Machine-learning estimates, not calculations

estimated r2SCAN+rVV10 gives Si-terminated pentamolybdenum trisilicide (110) with a gallium (010) overlayer (remark: this method has passed no lab check, and failed one on pairs that react) an interface separation energy of 2 J/m2.
estimated r2SCAN+rVV10 gives a Cu<sub>15</sub>Si<sub>4</sub> (100) [I-43d]/thallium hexachloroplatinate (100) [Fm-3m] junction (remark: this method failed a lab check: work of separation) a work of separation per unit area of 0.6 J/m2.
estimated r2SCAN+rVV10 predicts that a tungsten carbide (11-20) [P-6m2]/tellurium dioxide (101) [P4<sub>1</sub>2<sub>1</sub>2] junction (remark: this method failed a lab check: work of separation) has a work of separation per unit area of 2.3 J/m2.
estimated r2SCAN+rVV10 gives a KYS<sub>2</sub> (10-11) [R-3m]/SrCaSi (001) [Pnma] junction a work of separation per unit area of 0.7 J/m2.
estimated r2SCAN+rVV10 gives a dititanium carbide (100) [Fd-3m]/Pd<sub>13</sub>Te<sub>3</sub> (100) [Fd-3m] junction a work of separation per unit area of 4.2 J/m2.
estimated r2SCAN+rVV10 predicts that a TmAu (111) [Pm-3m]/AgScO<sub>2</sub> (0001) [R-3m] junction (remark: this method failed a lab check: work of separation) has a work of separation per unit area of 3.5 J/m2.
estimated r2SCAN+rVV10 predicts that a Pd<sub>2</sub>B (010) [Pnnm]/pentamolybdenum trisilicide (101) [I4/mcm] junction has a work of separation per unit area of 3.7 J/m2.
estimated r2SCAN+rVV10 gives Pm-3m NiAl(110) on Im-3m Mo(100) a work of separation per unit area of 3.9 J/m2.
estimated r2SCAN+rVV10 predicts that Pm-3n W(111) on Pnma MoGe2(001) has a work of separation per unit area of 5.6 J/m2.
estimated r2SCAN+rVV10 gives a Ni<sub>3</sub>Sn<sub>4</sub> (001) [C2/m]/chromium (110) [Im-3m] junction a work of separation per unit area of 3.3 J/m2.
estimated r2SCAN+rVV10 predicts that an YMg (111) [Pm-3m]/cadmium telluride (111)A [F-43m] junction (remark: this method failed a lab check: work of separation) has a work of separation per unit area of 1.9 J/m2.
estimated r2SCAN+rVV10 gives a SmRh (100) [Pm-3m]/yttrium pyrogermanate (001) [P4<sub>3</sub>2<sub>1</sub>2] junction (remark: this method failed a lab check: work of separation) a work of separation per unit area of 2.1 J/m2.
estimated r2SCAN+rVV10 gives a dicobalt boride (101) [I4/mcm]/Pd<sub>3</sub>B (110) [Pnma] junction a work of separation per unit area of 3.8 J/m2.
estimated r2SCAN+rVV10 gives a Ti<sub>9</sub>Se<sub>2</sub> (010) [Pbam]/Sr<sub>3</sub>SiO (100) [Pnma] junction (remark: this method failed a lab check: work of separation) a work of separation per unit area of 1.5 J/m2.
estimated r2SCAN+rVV10 gives a Ti<sub>5</sub>Si<sub>4</sub> (001) [P4<sub>1</sub>2<sub>1</sub>2]/lithium iodide (100) [Fm-3m] junction (remark: this method failed a lab check: work of separation) a work of separation per unit area of 0.7 J/m2.
estimated r2SCAN+rVV10 gives a Cr<sub>3</sub>C (010) [Pnma]/dysprosium chloride (010) [Cmcm] junction (remark: this method failed a lab check: work of separation) a work of separation per unit area of 1.3 J/m2.
estimated r2SCAN+rVV10 gives a TiRu (100) [Pm-3m]/potassium hexachlorostannate (100) [Fm-3m] junction (remark: this method failed a lab check: work of separation) a work of separation per unit area of 0.8 J/m2.
estimated r2SCAN+rVV10 gives a Cu<sub>3</sub>Au (100) [Pm-3m]/tantalum phosphide (001) [I4<sub>1</sub>md] junction a work of separation per unit area of 4.1 J/m2.
estimated r2SCAN+rVV10 gives a dicobalt silicide (101) [Pnma]/vanadium (110) [Im-3m] junction a work of separation per unit area of 5.6 J/m2.
estimated r2SCAN+rVV10 predicts that P4/mmm NbIr(101) on Pm-3m ScPd3(100) has a work of separation per unit area of 3.8 J/m2.
estimated r2SCAN+rVV10 predicts that a Cu<sub>15</sub>Si<sub>4</sub> (110) [I-43d]/beryllium sulfide (110) [F-43m] junction (remark: this method failed a lab check: work of separation) has a work of separation per unit area of 1.1 J/m2.
estimated r2SCAN+rVV10 gives a TmMg (100) [Pm-3m]/CaMg<sub>2</sub>As<sub>2</sub> (0001) [P-3m1] junction (remark: this method failed a lab check: work of separation) a work of separation per unit area of 1.5 J/m2.
estimated r2SCAN+rVV10 gives yttrium tantalate (−111) with a cerium (001) overlayer (remark: this method failed a lab check: a work of adhesion's change between two substrates) an interface separation energy of 1.5 J/m2.
estimated r2SCAN+rVV10 predicts that a cesium (100) [Im-3m]/TaNi<sub>3</sub> (010) [Pmmn] junction has a work of separation per unit area of 1.4 J/m2.
estimated r2SCAN+rVV10 predicts that β-gallia-structured gallium oxide (010) with a ruthenium aluminide (110) overlayer (remark: this method failed a lab check: a work of adhesion's change between two substrates) has an interface separation energy of 2.4 J/m2.
estimated r2SCAN+rVV10 gives potassium magnesium fluoride (110) with a molybdenum (110) overlayer (remark: this method failed a lab check: a work of adhesion's change between two substrates) an interface separation energy of 0.7 J/m2.
estimated r2SCAN+rVV10 gives a holmium (0001) [P6<sub>3</sub>/mmc]/vanadium aluminum carbide (0001) [P6<sub>3</sub>/mmc] junction a work of separation per unit area of 3.6 J/m2.
estimated r2SCAN+rVV10 predicts that a PtIn<sub>2</sub> (111) [Fm-3m]/Ag<sub>2</sub>BaS<sub>2</sub> (0001) [P-3m1] junction (remark: this method failed a lab check: work of separation) has a work of separation per unit area of 1.4 J/m2.
estimated r2SCAN+rVV10 predicts that a Ca<sub>4</sub>As<sub>2</sub>O (101) [I4/mmm]/germanium (111) [Fd-3m] junction has a work of separation per unit area of 1.3 J/m2.
estimated r2SCAN+rVV10 gives I4/mmm Ca4Bi2O(001) on C2/m HgCdO2(100) a work of separation per unit area of 1.1 J/m2.
estimated r2SCAN+rVV10 predicts that Pm-3m ZrRh3(100) on Fm-3m LiBr(100) (remark: this method failed a lab check: work of separation) has a work of separation per unit area of 0.9 J/m2.
estimated r2SCAN+rVV10 gives an iridium monosilicide (101) [Pnma]/lanthanum phosphide (100) [Fm-3m] junction (remark: this method failed a lab check: work of separation) a work of separation per unit area of 1.8 J/m2.